ML estimates for known or invented materials.

When Ca2IrAl3 (space group P6_3/mmc) is calculated with ML-r2SCAN, the elastic shear modulus is 58 GPa.
When a (101)-oriented CeRu2Si2 surface (space group I4/mmm) is calculated with ML-PBEsol, the E_vac − E_F is 4.37 eV.
When Fe8Co4Cl6O33 (space group P21/c) is calculated with ML-r2SCAN, the elastic shear modulus is 48.4 GPa.
When the Rh(001)/ZnTiO3(0001) interface is calculated with ML-r²SCAN+rVV10 with HSE06 band edges, the Schottky barrier to the conduction band is 2.08 eV.